# Values estimated by a neural network for real and hypothetical materials (not first-principles results)

- yttrium titanium nitride (YTi5N6) (C2/m, No. 12), neutral N monovacancy (V(N)), N-rich: ML-r2SCAN E_form 3.17 eV
- intermetallic Ta3W2Ni4 (R-3m, No. 166), neutral Ta monovacancy (V(Ta)), Ta-rich: ML-r2SCAN E_form 3.13 eV
- intermetallic Hf3Ni3Bi4 (I-43d, No. 220), neutral Ni monovacancy (V(Ni)), Ni-rich: ML-r2SCAN E_form 0.80 eV
- Te3Se4 (C2/m), neutral Te vacancy, Te-rich: ML-r²SCAN+rVV10 E_form 0.13 eV
- Mn3Sc2Te3O18 (R32), neutral O vacancy, O-rich: ML-r2SCAN E_form 2.44 eV
- intermetallic YSc4Zr (Amm2, No. 38), neutral Y monovacancy (V(Y)), Y-rich: ML-r2SCAN E_form 2.16 eV
- La3O7P (Cmcm, No. 63), neutral La monovacancy (V(La)), La-rich: ML-r2SCAN E_form 12.39 eV
- calcium cadmium oxide (Ca3CdO6) (R-3, No. 148), neutral O monovacancy (V(O)), O-rich: ML-r2SCAN E_form 0.46 eV
- yttrium magnesium aluminum boride (YMgAlB6) (Pmma, No. 51), neutral Mg monovacancy (V(Mg)), Mg-rich: ML-r2SCAN E_form 1.86 eV
- intermetallic Li6Au3In (P-3m1, No. 164), neutral Li monovacancy (V(Li)), Li-rich: ML-r2SCAN E_form 0.91 eV
- Ca2CuFeO3S (P4/nmm, No. 129), neutral Fe monovacancy (V(Fe)), Fe-rich: ML-r2SCAN E_form 3.26 eV
- LiSrP3O9 (P-1), neutral P vacancy, P-rich: ML-r2SCAN E_form 10.76 eV